At the ML-r2SCAN+rVV10 with HSE06 band edges level, the rock salt-type NaF (001)–Ce (001) interface shows a barrier height ΦBn of 1.79 eV. At the ML-r2SCAN+rVV10 with HSE06 band edges level, the Si-terminated X1 oxyorthosilicate-type La2SiO5 (010)–Ag (001) interface shows a barrier height ΦBn of 2.30 eV. According to ML-r2SCAN+rVV10 with HSE06 band edges, Ti(0001) on ZnTiO3(0001) (ilmenite structure) has a barrier height ΦBn of 0.71 eV. At the ML-r2SCAN+rVV10 with HSE06 band edges level, Pd(111) on NaTaO3(010) (orthorhombic perovskite structure) shows a barrier height ΦBn of 1.05 eV. At the ML-r2SCAN+rVV10 with HSE06 band edges level, the rock salt-type LiF (001)–Re (0001) interface shows a barrier height ΦBn of 6.38 eV. According to ML-r2SCAN+rVV10 with HSE06 band edges, the rutile-type MgF2 (101)–Pd (001) interface has a barrier height ΦBn of 3.79 eV. According to ML-r2SCAN+rVV10 with HSE06 band edges, the wurtzite-type BeO (10−10)–Pt (001) interface has a barrier height ΦBn of 6.06 eV. According to ML-r2SCAN+rVV10 with HSE06 band edges, Mo(110) on MgCO3(10−14) (calcite structure) has a barrier height ΦBn of 2.32 eV. According to ML-r2SCAN+rVV10 with HSE06 band edges, Ru(0001) on Bi2O3(010) (bismite structure) has a barrier height ΦBn of 1.17 eV. According to ML-r2SCAN+rVV10 with HSE06 band edges, the BaO-terminated cubic perovskite-type BaSnO3 (001)–Ca (111) interface has a barrier height ΦBn of -0.74 eV. According to ML-r2SCAN+rVV10 with HSE06 band edges, the Al2O3 (100) (β-gallia type)–In (101) interface has a barrier height ΦBn of 2.43 eV. At the ML-r2SCAN+rVV10 with HSE06 band edges level, the BaO-terminated cubic perovskite-type BaZrO3 (001)–Cd (0001) interface shows a barrier height ΦBn of 1.84 eV. According to ML-r2SCAN+rVV10 with HSE06 band edges, the rutile-type ZnF2 (110)–Co (0001) interface has a barrier height ΦBn of 1.70 eV. According to ML-r2SCAN+rVV10 with HSE06 band edges, Ta(110) on In2O3(11−20) (corundum structure) has a barrier height ΦBn of -0.71 eV. At the ML-r2SCAN+rVV10 with HSE06 band edges level, the calcite-type MgCO3 (10−14)–Rh (111) interface shows a barrier height ΦBn of 3.00 eV. According to ML-r2SCAN+rVV10 with HSE06 band edges, the sinoite-type Si2N2O (110)–NiAl (110) interface has a barrier height ΦBn of 4.05 eV. At the ML-r2SCAN+rVV10 with HSE06 band edges level, the rock salt-type ScN (001)–Pt (111) interface shows a barrier height ΦBn of 0.15 eV. At the ML-r2SCAN+rVV10 with HSE06 band edges level, the rock salt-type LiCl (110)–In (101) interface shows a barrier height ΦBn of 3.70 eV. At the ML-r2SCAN+rVV10 with HSE06 band edges level, TiAl(101) on In2O3(11−20) (corundum structure) shows a barrier height ΦBn of -0.74 eV. According to ML-r2SCAN+rVV10 with HSE06 band edges, the TiO2-terminated cubic perovskite-type BaTiO3 (001)–Pd (111) interface has a barrier height ΦBn of 0.47 eV. At the ML-r2SCAN+rVV10 with HSE06 band edges level, the ZrO2 (001) (baddeleyite type)–Mo (110) interface shows a barrier height ΦBn of 1.17 eV. According to ML-r2SCAN+rVV10 with HSE06 band edges, the wurtzite-type ZnO (10−10)–Al3Sc (111) interface has a barrier height ΦBn of -0.32 eV. According to ML-r2SCAN+rVV10 with HSE06 band edges, Co(0001) on BaSO4(100) (baryte structure) has a barrier height ΦBn of 3.27 eV. At the ML-r2SCAN+rVV10 with HSE06 band edges level, the thortveitite-type Sc2Si2O7 (111)–In (101) interface shows a barrier height ΦBn of 1.91 eV. According to ML-r2SCAN+rVV10 with HSE06 band edges, the matlockite-type LaOBr (001)–Ag (111) interface has a barrier height ΦBn of 1.36 eV. According to ML-r2SCAN+rVV10 with HSE06 band edges, the berlinite-type AlPO4 (10−12)–Sn (100) interface has a barrier height ΦBn of 2.65 eV. According to ML-r2SCAN+rVV10 with HSE06 band edges, the monazite-type LaPO4 (010)–La (001) interface has a barrier height ΦBn of 2.09 eV. At the ML-r2SCAN+rVV10 with HSE06 band edges level, the molybdite-type MoO3 (100)–Nb (110) interface shows a barrier height ΦBn of 0.34 eV. At the ML-r2SCAN+rVV10 with HSE06 band edges level, Nb(110) on YAlO3(100) (orthorhombic perovskite structure) shows a barrier height ΦBn of 2.66 eV. At the ML-r2SCAN+rVV10 with HSE06 band edges level, the lithium niobate-type LiTaO3 (11−20)–Al (001) interface shows a barrier height ΦBn of 0.74 eV. At the ML-r2SCAN+rVV10 with HSE06 band edges level, the lithium niobate-type LiTaO3 (10−10)–Ni (001) interface shows a barrier height ΦBn of 1.47 eV. At the ML-r2SCAN+rVV10 with HSE06 band edges level, the zircon-type YVO4 (100)–CuZn (110) interface shows a barrier height ΦBn of 0.36 eV.